Output of a DFT surrogate for materials that may not exist (not simulated directly):

NScTi6YZn (P2, No. 3) by ML-r2SCAN -> reflectance at 633 nm 55 %
CrO36Y17Zr6 (P1, No. 1) by ML-r2SCAN shifted to the HSE06 gap -> real refractive index (589 nm) 2.1
In0.5Ga0.5As/GaP0.25Sb0.75 on InP(001) by ML-HSE06 + SOC -> estimated band gap E_g of In0.5Ga0.5As 0.6 eV
PdWY2 (P4/mmm, No. 123) by ML-r2SCAN -> maximum plasma frequency 4.9 eV
NPd2Sc3 (Cmmm, No. 65) by ML-r2SCAN -> CIE 1976 lightness 70
H4Li5NS17Si5Zn4 (I-4m2, No. 119) by ML-r2SCAN+rVV10 -> estimated a_V (lowest direct gap) 0.2 eV
Ca2Sn4Zn2Zr (F-43m, No. 216) by ML-r2SCAN -> interband ε_2 averaged over 800–2500 nm 31
BaO4Se (Cmcm, No. 63) by ML-r2SCAN -> m_e* along c 0.6 m_0
CsF6NpTl (P312, No. 149) by ML-r2SCAN -> phonon contribution to the Helmholtz free energy (T = 600 K) -185 meV atom⁻¹
Ga5NaTe8 (Cmce, No. 64) by ML-r2SCAN+rVV10 -> mean atomic volume 32 A^3/atom
BGa8Pt4 (I41/acd, No. 142) by ML-r2SCAN -> stiffness coefficient c13 104 GPa
P2PtS3Se3 (R3, No. 146) by ML-r2SCAN+rVV10 -> Debye characteristic temperature 211 K